Estimates, from a fitted model

# ML-estimated lattice constant a [nm]; ML-estimated thermal conductivity [W/(cm K)]
SrTi4Fe3O12 (No. 204): 0.641, 0.0251
Er3ScC (No. 221): 0.4227, 0.0260
Zr8N7O (No. 225): 0.5480, 0.350
Li2ZnSnO4 (No. 225): 0.5429, 0.0407
TlCd3Te3 (No. 176): 1.035, 0.0060
Hg2Mn (No. 123): 0.3697, 0.151
Al0.99Fe0.01 (No. 225): 0.5889, 1.49
Pm-3m Ce2.97La0.03MnCl0.91O0.08: 0.883, 0.0107